Wherever a method is named below, the value is a machine-learned estimate of what it would give, not a calculation or measurement. Some random noise has been added.

This section concerns the bismuth-on-Si substitution at the interface that Si(111) forms with Ni3Sb (relaxed from COD 1537947) (remark: an idealized interface), whose segregation energy (best interface site versus semiconductor bulk, negative values favour pile-up) in ML-r2SCAN meta-GGA is about -0.9 eV.
Question: For Bi incorporated on the Sb sublattice neighboring a Mo interstitial (Bi_{Sb}–Mo_{i}) in GaSb (gallium antimonide), what is the E_b for neutral defects (energy released on pairing) in ML-HSE06 hybrid DFT? Answer: 0.0 eV.
In the ML-r2SCAN meta-GGA description of the Ag(001)/quartz-structured SiO2(0001) interface with carbon at 7.8 atoms per nm² (remark: not checked against measurements), the relaxed separation work (lower of the values for leaving the impurity on the film or on the substrate) is 0.0 J/m^2.
We consider Nb on Al's site next to Si on O's site in rhombohedral LaAlO3 (R-3c), for which the ML-HSE06 hybrid DFT binding energy (positive if they attract) (between neutral defects) is 3.7 eV.
ML-r2SCAN meta-GGA | the Cr_i defect at the buried interface of HfRh-covered Si(111) (remark: an idealized interface) | minimum segregation energy (interface minus semiconductor interior, at the most favourable site) | -2.3 eV
The short answer is that the ML-r2SCAN meta-GGA relaxed film-substrate work of separation for TiN(001) on NiGe(210) with 8.0e14 atoms/cm² of nitrogen where the two meet (remark: not checked against measurements) is about 0.7 J/m^2.
Q: What is the ML-r2SCAN+rVV10 interfacial work of separation (both surfaces relaxed, impurity retained by the one that binds it more strongly) for Pt(001)/tetragonal zirconia-structured ZrO2(001) with a sheet density of 1.4e15 sulfur atoms per cm² between film and substrate (remark: this method failed a lab check: a work of adhesion's change between two substrates)? A: 0.3 J/m^2.
In the case of a Hf–Pt defect pair (Hf<sub>i</sub>–Pt<sub>In</sub>) in zinc-blende indium monophosphide, the pairing energy (energy cost of separating the pair) for neutral pair from neutral constituents from ML-HSE06 hybrid DFT is 1.98 eV.
If you need the relaxed work of separation (impurity left on the energetically preferred surface) for the interface between Au(001) and Ta2B(101) containing a sheet density of 7.7e14 nitrogen atoms per cm² (remark: this method has passed no lab check, and failed one on pairs that react), ML-r2SCAN+rVV10 gives 1.90 J/m^2.
In the case of the Au(111)/WO3(001) interface after the addition of hydrogen at a coverage of 3/4 ML (remark: not checked against measurements), the work of separation from ML-r2SCAN meta-GGA is about 0.0 J/m^2.
The entry for an interstitial sulfur atom attached to a monovacancy with one Ga substituted in its first shell in diamond-cubic Ge (remark: all defects neutral) records the ML-HSE06 hybrid DFT interstitial-to-cluster binding energy as 4.29 eV.
For a system consisting of ScGe on Si(110) with the aluminum-on-Si substitution at the interface (remark: an idealized interface), the ML-r2SCAN meta-GGA segregation energy per dopant atom is -1.4 eV.
The segregation energy (dopant energy at the best interface site minus that inside the semiconductor) obtained with ML-r2SCAN meta-GGA for the boron interstitial located at the Si(001)/RuZn3 boundary (remark: an idealized interface) is -3.4 eV.
The ML-r2SCAN meta-GGA value of the relaxed work of adhesion for the CuAu(101)/B-ended NbB2(0001) interface with 4.0e14 atoms/cm² of oxygen (remark: not checked against measurements) is 0.76 J/m^2.
